# Properties predicted by machine learning for possibly hypothetical materials (not first-principles results)

YAg/InAs (001)
functional: ML-r2SCAN
interface energy: -1.40 J/m²

amorphous P0.7Ga0.3O2.2–4H-SiC interface
functional: ML-r²SCAN with hybrid band edges
remark: a learned potential made the glass; this method failed a lab check
electron barrier: 3.22 eV

Ta2Pt (#140)
functional: ML-r2SCAN
estimated band gap: 0.00 eV

Sc3VCoCu2O10 (#74)
functional: ML-r²SCAN+U and HSE06
static dielectric constant: 30.0

YSe on CdTe(110)
functional: ML-r2SCAN
interface energy: -0.32 J/m²

MgReN3(110) surface (#15), from the bulk band edges
functional: ML-HSE06
ionization potential: 6.84 eV

Mg6ZnSiP2N4 (Pm)
functional: ML-HSE06
electronic permittivity: 6.07

single-layer SnSe2/TaC (100)
functional: ML-r²SCAN+rVV10
unrelaxed work of separation: 1.24 J/m²

Fr2KEuF6 (Fm-3m)
functional: ML-r2SCAN
electron effective mass: 28 m_e

Ca6IrTe2 (#189)
functional: ML-r²SCAN+rVV10, from the Fermi surface
mean plasma frequency: 1.50 eV

junction between InAsSb (6.25% Sb) and In0.6875Ga0.3125As0.6875Sb0.3125, (001) orientation, at the in-plane lattice constant of GaSb
functional: ML-HSE06 + spin-orbit coupling
remark: this method failed a lab check
hole barrier from the first layer into the second: -0.20 eV

AgZn2GaS4 (Pmn21), Ag migration by the vacancy mechanism, charge: 1, path: the easiest
functional: ML-HSE06 on a learned potential's paths
migration barrier: 1.24 eV